Surrogate-model predictions

rutile SnO2 in P42/mnm, No. 136, complex of tin-site scandium and tin-site calcium by ML-estimated DFT-HSE06 -> binding energy of the complex for Ca_Sn[-1] + Sc_Sn[-1] → (Ca_Sn-Sc_Sn)[-2] (positive = bound) 0.2 eV
m-HfO2, complex of hafnium-site lithium and oxygen-site carbon by ML-estimated DFT-HSE06 (remark: shallow levels aren't counted) -> (+1/+3) CTL below the CBM 3.33 eV
tetragonal ZrO2 in P42/nmc, No. 137, migration of the nickel interstitial, +2 charge state by ML-estimated DFT-r2SCAN -> migration barrier 2.3 eV
cubic ZnS, complex of sodium at an interstitial site and sulfur-site silicon by ML-estimated DFT-HSE06 (remark: shallow levels aren't counted) -> (0/+1) CTL below the CBM 2.21 eV
bixbyite In2O3 in Ia-3, No. 206, migration of the carbon interstitial, neutral by ML-estimated DFT-r2SCAN -> migration barrier 2.15 eV
α-quartz GeO2 in P3121, No. 152, migration of the platinum interstitial, +1 charge state by estimated DFT-HSE06 -> migration barrier 0.71 eV
2H-WSe2 in P63/mmc, C on W's site next to interstitial Ni by ML-DFT-HSE06 -> binding energy of the complex for C_W[-2] + Ni_i[0] → (C_W-Ni_i)[-2] (positive = bound) 0.78 eV
anatase (TiO2), complex of oxygen-site selenium and titanium-site rhenium by ML-predicted DFT-HSE06 -> binding energy of the complex for Re_Ti[+1] + Se_O[0] → (Re_Ti-Se_O)[+1] (positive = bound) 0.16 eV
cubic BAs, complex of boron-site silicon and arsenic-site chlorine by surrogate DFT-HSE06 (remark: shallow levels aren't counted) -> (0/+1) CTL above the VBM 1.61 eV
InGaZnO4 in P2/m, Y on In's site next to a vacancy of Ga, an ordered alloy by ML-estimated DFT-HSE06 -> binding energy of the complex for Y_In[0] + V_Ga[-3] → (Y_In-V_Ga)[-3] (positive = bound) 0.1 eV
bixbyite Sc2O3 in Ia-3, No. 206, migration of the tantalum interstitial, neutral by surrogate DFT-r2SCAN -> migration barrier 2.12 eV
gallium phosphide (GaP), complex of sodium at an interstitial site and interstitial gallium by ML-predicted DFT-HSE06 (remark: shallow levels aren't counted) -> (+2/+4) CTL above the VBM 0.18 eV
beta-Si3N4 in P63/m, No. 176, complex of silicon-site cadmium and nitrogen-site carbon by ML-predicted DFT-HSE06 (remark: shallow levels aren't counted) -> (-3/-2) CTL above the VBM 3.9 eV
gallium nitride (GaN), complex of potassium at an interstitial site and gallium-site iron by ML-estimated DFT-HSE06 -> binding energy of the complex for neutral pair from neutral constituents (positive = bound) 1.25 eV
Ir, migration of the fluorine interstitial by ML-predicted DFT-r2SCAN -> migration barrier 1.37 eV
beta-Ga2O3, complex of hydrogen at an interstitial site and gallium-site niobium by ML-predicted DFT-HSE06 -> binding energy of the complex for Nb_Ga[0] + H_i[+1] → (Nb_Ga-H_i)[+1] (positive = bound) 0.12 eV
ordered Hf0.5Zr0.5O2 in Pc, No. 7, complex of zirconium-site tantalum and oxygen-site carbon, an ordered alloy by ML-DFT-HSE06 -> binding energy of the complex for C_O[+6] + Ta_Zr[+1] → (C_O-Ta_Zr)[+7] (positive = bound) -0.55 eV
CuAu-I ordered InGaAs2 in P-4m2, La on In's site next to Mg on In's site, an ordered alloy by ML-predicted DFT-HSE06 -> binding energy of the complex for La_In[0] + Mg_In[-1] → (La_In-Mg_In)[-1] (positive = bound) 0.01 eV
4H-SiC, complex of carbon-site zinc and carbon-site sulfur by surrogate DFT-HSE06 -> binding energy of the complex for EF at midgap (positive = bound) 1.67 eV
garnet Y3Al5O12 in Ia-3d, No. 230, oxygen-vacancy-assisted migration of oxygen-site bromine, +1 charge state by ML-estimated DFT-r2SCAN -> migration barrier 3.47 eV
A-La2O3, complex of lanthanum-site zirconium and lanthanum-site rhenium by estimated DFT-HSE06 (remark: shallow levels aren't counted) -> (0/+1) CTL above the VBM 4.37 eV
BN in F-43m, No. 216, complex of interstitial nitrogen and boron-site sodium by ML-DFT-HSE06 -> binding energy of the complex for neutral pair from neutral constituents (positive = bound) 3.54 eV
tetragonal SnO, complex of sodium at an interstitial site and tin-site gallium by ML-predicted DFT-HSE06 -> binding energy of the complex for EF at the CBM (positive = bound) 0.42 eV
bulk 2H-WS2 in P63/mmc, No. 194, migration of the niobium interstitial, +2 charge state by ML-DFT-r2SCAN -> migration barrier 1.53 eV